compound & symmetry & case & theory & remark & result \\
\hline
tetragonal NiLiSi(111) & P4/nmm, #129 & - & ML-r2SCAN meta-GGA & - & surface formation energy 0.9 J m⁻² \\
BaHf0.25Ge0.75O3/YGa0.25Lu0.75O3 heterojunction on a (001) KNbO3 substrate & - & - & an ML model of a dielectric-dependent hybrid + spin-orbit coupling & this method failed a lab check & barrier height for electrons going from BaHf0.25Ge0.75O3 to YGa0.25Lu0.75O3 2.9 eV \\
cubic AuCu4Sb(110) & F-43m, #216 & - & ML-r2SCAN+rVV10 & - & surface formation energy 1.3 J m⁻² \\
R-3m BaGeF6(01-12)/Fddd Sc2S3(001) & - & - & ML-r2SCAN+rVV10 & this method failed a lab check & separation work 0.6 J m⁻² \\
amorphous Nb0.56Si0.33Ti0.11Ox & - & - & ML-r2SCAN with HSE06's shift & a learned potential made the glass; this method failed a lab check & predicted Tauc optical gap 4.4 eV \\
orthorhombic Tb2SrS4 & Pnma, #62 & - & ML-HSE06 hybrid DFT & 4f levels left out & predicted band gap 2.6 eV \\
orthorhombic Bi4GdIBr2O6 & P212121, #19 & Bi vacancy diffusion, ion charge: 2, path: the easiest & ML-HSE06 on a learned potential's paths & - & diffusion barrier 1.6 eV \\
monoclinic Mg2B2SeS4 & Cc, #9 & - & ML-r2SCAN+rVV10 & - & B0 43 GPa \\
triclinic InScPt2Te5(201) & P-1, #2 & - & ML-r2SCAN+rVV10 & - & work function φ 5.0 eV \\
hexagonal elemental ruthenium (Ru) & P63/mmc, #194 & dilute B solute & ML-r2SCAN meta-GGA & - & solution energy relative to the elemental solute 0.6 eV \\
monoclinic ScY(010) & Cm, #8 & - & ML-DFT (PBEsol) & - & surface formation energy 1.1 J m⁻² \\
monoclinic Ga3AlN4 & Cm, #8 & missing N atom & ML-r2SCAN with HSE06 band edges & further charges may be stable & charge-state transition level (+/0) referenced to the VBM 3.2 eV \\
TaPd4 & I4/m & - & ML-r2SCAN meta-GGA & - & shear modulus G 77 GPa \\
amorphous Ge–Te–Se (53 at.% Ge, 8 at.% Te and 39 at.% Se) & - & - & an ML model of a learned potential & - & density 4.8 g/cc \\
monoclinic barium yttrium tantalate (Ba2YTaO6) & P21/c, #14 & (010) face, from the bulk band edges & ML-r2SCAN meta-GGA & - & IP 6.2 eV \\
Y2(TeO3)2(TeO4) & C2/c & (10-1) surface & ML-r2SCAN meta-GGA & - & IP 6.6 eV \\
W with Nb in solid solution (450 K) & - & - & ML-r2SCAN meta-GGA & - & grain boundary segregation free energy -0.4 eV \\
In0.625Ga0.375As/AlAs0.5Sb0.5 heterojunction on a (001) In0.875Al0.125As substrate & - & - & ML-HSE06 + spin-orbit coupling & this method failed a lab check & barrier height for holes going from In0.625Ga0.375As to AlAs0.5Sb0.5 0.1 eV \\
Fm-3m BaF2(111) on F-43m ZnSe(110) & - & - & ML-r2SCAN+rVV10 with HSE06 band edges & - & barrier height for holes going from BaF2 to ZnSe -4.3 eV \\
amorphous As22Ga25Se53 & - & - & ML-r2SCAN+D3 & a learned potential made the glass & predicted band gap excluding tail states 1.8 eV \\
rhombohedral S2GaC & R-3m, #166 & neutral missing S atom, sulfur-rich environment & ML-r2SCAN meta-GGA & - & formation energy 1.3 eV \\
amorphous Al-Hf-O-N (cation ratio Al:Hf = 81:19, N/(N+O) = 0.06) & - & - & ML-r2SCAN+rVV10 & a learned potential made the glass & E_form -3.2 eV atom⁻¹ \\
FrK2MgFe3F14 & I222 & - & ML-r2SCAN+U and HSE06 & - & static εr 8 \\
Fm-3m ZrN(100) on F-43m SiSn(110) & - & - & ML-r2SCAN+rVV10 with HSE06 band edges & this method failed a lab check & Ec − EF at the interface 1.0 eV \\
monoclinic K2NbO6P & P21/c, #14 & - & ML-r2SCAN meta-GGA & - & ΔEf -2.6 eV atom⁻¹ \\
cubic zinc fluorozirconate & - & - & ML-r2SCAN meta-GGA & - & effective mass (holes) 1.7 mₑ \\
orthorhombic Mo3B4 & Immm, #71 & - & ML-r2SCAN meta-GGA & - & orientation-averaged linear expansion coefficient α(300 K) 6 ×10⁻⁶ K⁻¹ \\
orthorhombic HgZnTe2(110) & Pmc21, #26 & from the bulk band edges & ML-HSE06 hybrid DFT & - & IP 5.4 eV \\
monoclinic K3HBrCl & P21/m, #11 & - & ML-r2SCAN+rVV10 & - & effective mass of electrons 0.8 mₑ \\
Bi(0001) on La2O3(0001) (A-type sesquioxide structure) & - & - & ML-r2SCAN+rVV10 with HSE06 band edges & - & Ec − EF at the interface 2.8 eV \\
Fm-3m NaCl(110)/Aem2 Ta3S2(010) & - & - & ML-r2SCAN+rVV10 & this method failed a lab check & separation work 0.3 J m⁻² \\
monoclinic Zr5Ge3P & C2, #5 & - & ML-r2SCAN meta-GGA & - & room-temperature resistivity 55 micro-ohm cm \\